Predictions of a model fitted to DFT for real and hypothetical materials (not simulated directly).

When Sr2ZrF8 (space group C2/m) is calculated with ML-r2SCAN+U, the hole mass is 9.7 m_e. When RbZnAs (space group P6̄m2) is calculated with ML-r2SCAN+rVV10 (remark: without LO-TO splitting), the highest zone-center phonon is 231 cm-1. When a (111̄)-oriented surface of potassium hydroxide (KOH) (space group P2₁/c) is calculated with ML-RPBE, the adsorption energy of H by RPBE is 0.86 eV. When CuC₆N₆H₄O₂ in bilayer form is calculated with ML-r2SCAN+rVV10 (remark: this method failed a lab check), the work of separation is 0.263 J/m². We ran ML-HSE06 + SOC on the Al₀.₅₆₂₅In₀.₄₃₇₅As–MgSe heterointerface, coherently strained to (001)-oriented InP (remark: this method failed a lab check) and found that its hole barrier from the first layer into the second is 1.64 eV. We ran ML-r2SCAN with hybrid band edges on a-Ti₀.₆Zr₀.₄O₂ deposited on 4H-SiC (remark: a learned potential made the glass; this method failed a lab check) and found that its electron barrier is -0.26 eV. We ran ML-r²SCAN on the amorphous SiO₂/HfO₂ interface modified by an oxide layer of 75 at.% Zr and 25 at.% Tb on a cation basis (remark: a learned potential made the glass; this method failed a lab check; the HfO2 is largely crystalline) and found that its threshold shift is -0.163 V. When amorphous Ge27Sb29S44 is calculated with ML-r2SCAN+rVV10 (remark: a learned potential made the glass), the Young's modulus is 28.4 GPa. We ran ML-r2SCAN with hybrid band edges on a-B₀.₈Ti₀.₂O₁.₁₆N₀.₂₉ deposited on SiGe₃ (remark: a learned potential made the glass; this method failed a lab check) and found that its electron barrier is 2.14 eV. We ran ML-r2SCAN+rVV10 on P4₃2₁2 ZnP₂(001) covered by Cmcm CrB(010) (remark: this method failed a lab check) and found that its work of separation is 2.60 J/m². We ran ML-HSE06 on a learned potential's paths on interstitial F diffusion in RbPuSe₂F (space group P2₁/m) (ion charge: -1, path: the easiest) and found that its migration barrier is 0.38 eV. When a-ZrO₂ with a largely disordered Au₃Mn overlayer, with 4.5 interfacial O atoms per nm² is calculated with ML-r²SCAN (remark: a learned potential made the glass; this method failed a lab check), the effective work function is 5.61 eV.